Estimated by a model fitted to DFT

With estimated r²SCAN, we obtain for Tiᵢ diffusion in CdTe (3+ charge state) a migration barrier of 1.18 eV.